Machine-learning estimates, not calculations

estimated r2SCAN+rVV10 predicts that orthorhombic CrB4(001)/hexagonal Cd(0001) has a work of separation of 1.87 J m-2. estimated r2SCAN+rVV10 gives cubic KF(100)/cubic NbRuSb(100) a work of separation of 0.5 J m-2. estimated r2SCAN+rVV10 gives hexagonal Mg(10-10)/cubic YMg(110) a work of separation of 1.71 J m-2. estimated r2SCAN+rVV10 gives monoclinic MoO2(010)/monoclinic TaTe2(20-1) a work of separation of 0.35 J m-2.